# Values estimated by a neural network for possibly hypothetical materials

When orthorhombic strontium pyroniobate (Cmcm) is calculated with ML-r²SCANh (remark: without LO-TO splitting), the ω_max(Γ) is 882 cm^-1.
When a neutral vanadium vacancy defect in orthorhombic TaVO₅ (Pnma) (V-rich) is calculated with ML-r²SCAN, the energy of formation is 12.8 eV.
We ran ML-r²SCAN on a neutral platinum vacancy defect in trigonal Pt₂Bi₃ (P3m1) (Pt-rich) and found that its energy of formation is 0.7 eV.
When the a-ZrO₂–crystalline Nb₃YN₄ interface is calculated with ML-r²SCAN (remark: a learned potential made the glass), the work per unit area to separate the interface without relaxation is 2.3 J m-2.
We ran ML-r²SCAN on tetragonal ThIrO₄ (I4₁/amd) and found that its ε∞ is 7.6.
We ran ML-r²SCAN+rVV10 on hexagonal ZrTi₂Be₃N₆ (P6₃) and found that its bulk modulus K is 213 GPa.
We ran ML-r²SCAN on the (0001) rhombohedral Ba₃Nb₂O₈ surface (R3̄m) (from the bulk band edges) and found that its ionization potential is 4.8 eV.
When monoclinic Na₂SrAlPbF₉ (P2₁) is calculated with ML-r²SCAN, the shear modulus of elasticity is 26 GPa.
We ran ML-HSE06 on monoclinic Tb₃O₄F (C2/m) (remark: 4f levels left out) and found that its estimated bandgap energy is 5.7 eV.
We ran ML-HSE06 with spin–orbit coupling on the Ga₀.₆₂₅In₀.₃₇₅As/GaSb₀.₄₃₇₅As₀.₅₆₂₅ interface, strained to Al₀.₁₂₅Ga₀.₈₇₅P (001) (remark: this method failed a lab check) and found that its CBO (GaAs₀.₅₆₂₅Sb₀.₄₃₇₅ − In₀.₃₇₅Ga₀.₆₂₅As) is 0.2 eV.
We ran ML-r²SCAN on ScSe on O-terminated diamond(110) and found that its γ_int is -4.2 J m-2.
We ran ML-r²SCAN on a neutral nitrogen vacancy defect in tetragonal Hf₇Ti₃₂NbN₄₀ (I4/m) (N-rich) and found that its energy of formation is 1.4 eV.